Machine-learning estimates, not calculations

## m-HfO2, Ag-for-Hf substitution neighboring a C-for-O substitution
ML-hybrid DFT (HSE06) results
binding energy (positive if they attract) (Ag_Hf(-3) + C_O(+3) → Ag_Hf–C_O(0)): 3.62 eV